- La2Mg4RhAg (Amm2): ML-r²SCAN ωp 3.00 eV
- Ag3TaS4 (P-43m), N on S's site, in the growth that favours it most: ML-r2SCAN+rVV10 with HSE06 band edges (remark: further charges may be stable) formation energy (EF = Eg/2) 2.94 eV
- Ni3HfB2 (P6_3, no. 173): ML-r²SCAN predicted E_gap 0.00 eV
- Ta3Sn contact to AlGaAs2 (110): ML-r2SCAN with HSE06 band edges (remark: this method failed a lab check) Ec − EF at the interface 0.83 eV
- R-3m MoB2(10-11) on P63mc MgTe(10-10): ML-r2SCAN+rVV10 with HSE06 band edges (remark: this method failed a lab check) Ec − EF at the interface 1.62 eV
- ZrMgKF7 (P2_1/c, no. 14), F vacancy: ML-r2SCAN with HSE06 band edges (remark: further charges may be stable) (+1/0) donor level above the valence band 7.27 eV
- amorphous BaCH (atomic ratio Ba:C:H = 3:93:4, density 2.661 g/cm³): ML-r2SCAN+rVV10 (remark: a learned potential made the glass) Young's modulus 404 GPa
- Al4BaTe7(010) surface (Pc, no. 7), from the bulk band edges: ML-HSE06 IP 5.70 eV
- TaTe2 (20-1) on a CsICl2 (01-12) substrate: ML-r2SCAN+rVV10 (remark: this method failed a lab check) ideal work of separation 0.20 J/m^2
- film of Au3Cr on Al2O3: ML-r²SCAN (remark: a learned potential made the glass) rigid work of separation 0.99 J/m^2
- C20H28ZnNa2O26 (C2/m, no. 12): ML-r2SCAN+rVV10 shear modulus of elasticity 11.0 GPa
- AgMgGaSe3 (Cm): ML-r2SCAN+rVV10 bulk modulus B0 55 GPa